All values below are estimates from a machine-learned model of what the named method would give, not calculations or measurements. Some random noise has been added.

In ML-estimated r2SCAN, the dopant segregation energy (positive if the dopant prefers the semiconductor interior to every interface site) associated with an extra Ti atom between lattice sites at the interface between Au2Ga (relaxed from COD 1510410) and Si(110) (remark: an idealized interface) is -1.00 eV.
In ML-estimated r2SCAN, the segregation energy per atom (most stable interface position minus a position inside the semiconductor) associated with S at a site normally held by Si sitting between the amorphous Lu0.8Ti0.2O1.6 film and the Si(001) surface (remark: an idealized interface; a learned potential made the glass) is -1.1 eV.
The ML-estimated r2SCAN functional places the bulk-to-interface transfer energy (dopant energy at the best interface site minus that in the semiconductor) for interstitial Cl at the interface of Ga on Si(001) (remark: an idealized interface) at about -4.48 eV.
The ML-estimated r2SCAN result for the segregation energy (energy change on moving the dopant from inside the semiconductor to its most stable interface site) of Se substituting for Si at an interface site in the Bi (arsenic type)/Si(001) stack (remark: an idealized interface) is about -1.6 eV.
With ML-estimated r2SCAN, the minimum segregation energy (interface minus semiconductor interior, at the most favourable site) for the Pt_i defect at the buried interface of PtGe (MnP type)-covered Si(001) (remark: an idealized interface) is -1.3 eV.
In the case of Zn at a site normally held by Si at the Si(001) face beneath a layer of Nb3Sn (relaxed from COD 1523423) (remark: an idealized interface), the interface segregation energy from ML-estimated r2SCAN is -2.2 eV.
For reference, the ML-estimated r2SCAN energy of segregation (dopant at the optimal interface site minus dopant in the semiconductor) for substitutional Bi where HfGe2 meets Ge(001) (remark: an idealized interface) is about -1.34 eV.
Checked the ML-estimated r2SCAN minimum segregation energy (interface minus semiconductor interior, at the most favourable site) for Pt5Ga3 on Si(001) with an interstitial Cl atom at the interface (remark: an idealized interface) and got -3.1 eV.
For Te occupying one Si site sitting between the amorphous Sc0.9Hf0.1O1.55 film and the Si(001) surface (remark: an idealized interface; a learned potential made the glass), the best-site segregation energy expected from ML-estimated r2SCAN is -0.8 eV.
Question: For Zn substituting for Si at the junction of amorphous Tb2O3 and Si(001) (remark: an idealized interface; a learned potential made the glass), what is the interfacial segregation energy in ML-estimated r2SCAN? Answer: -1.05 eV.
With ML-estimated r2SCAN, the interfacial dopant segregation energy for a single Sc interstitial at the interface between Cr3Si and Si(110) (remark: an idealized interface) is -2.4 eV.
System: the Ga_Si substitutional defect at the interface between amorphous SiO2 and Si(001) (remark: an idealized interface; a learned potential made the glass); functional: ML-estimated r2SCAN; interface segregation energy (lowest-energy interface site minus semiconductor bulk site): -0.3 eV.
This section concerns a single Be atom replacing Si at the boundary between SiGe3(001) and a film of amorphous ZrO1.71N0.19 (remark: an idealized interface; a learned potential made the glass), whose interfacial segregation energy in ML-estimated r2SCAN is -1.0 eV.
The ML-estimated r2SCAN prediction for the segregation energy per atom (most stable interface position minus a position inside the semiconductor) of one Al atom in an interstitial position at the Si(001) face beneath a layer of TaRh3 (remark: an idealized interface) is -2.6 eV.
